Estimates, from a fitted model

# ML-estimated lattice parameter a [Å]; ML-estimated rigidity modulus [GPa]
TaSbCr2O8 [P42/mnm, #136]: 4.633, 115
CrBi2SbO7 [Fd-3m, #227]: 9.24, 70
LiGaC [F-43m, #216]: 4.718, 121
YFePd4 [P6/mmm, #191]: 4.834, 54
Na0.05Ag0.95NO3 [R3c, #161]: 6.48, 6.8
Ba3CeInS6 [R-3c, #167]: 11.80, 25.4
Mg2Hg2SF6 [Fd-3m]: 10.01, 27.5
Gd4.13FeMg0.87 [F-43m, #216]: 12.51, 21.5
SiSeO [P-3m1, #164]: 5.527, 14.6
NdCd3P3 [P63/mmc]: 4.243, 33.2
LiNaS [P4/nmm, #129]: 4.160, 24.0
Rb2Pb2O3 [R-3m, #166]: 6.84, 14.2
HfO0.63N0.37 [Fm-3m, #225]: 4.810, 123
SiNi6W6 [Fd-3m, #227]: 9.27, 130
YSi2Au2 [I4/mmm]: 4.209, 49.5
SrRh [Pm-3m]: 4.174, 22.6